The numbers that follow are not calculations or measurements: all are machine-learned estimates of what the specified method would give. Some random noise has been added.

The surrogate r2SCAN number for the bulk-to-interface transfer energy (dopant energy at the best interface site minus that in the semiconductor) of one B atom in an interstitial position at an interface site in the amorphous Dy0.9Si0.1O1.55/SiGe(001) stack (remark: an idealized interface; a learned potential made the glass) is -7.3 eV.
The short answer is that the surrogate r2SCAN segregation energy (energy change on moving the dopant from inside the semiconductor to its most stable interface site) for the C_i defect at the interface that Si(111) forms with VCoSi (remark: an idealized interface) is -1.8 eV.
Next is a single Co interstitial and Cr at an interstitial site side by side in wurtzite AlN, where surrogate HSE06 puts the association energy (energy released on pairing, with all species neutral) at about 1.6 eV.
With surrogate r2SCAN, the segregation energy per dopant atom for substitutional Ge at the junction of NbGe2 (CrSi2 type) and Si(110) (remark: an idealized interface) is 0.1 eV.
In this work, the neutral-pair binding energy (positive when the pair is more stable than its separate neutral parts) for one Zr atom in place of a host Si atom next to one Y atom in place of a host Si atom in SiGe, ordered as zinc blende (the real alloy is random) at the surrogate HSE06 level is 1.4 eV.
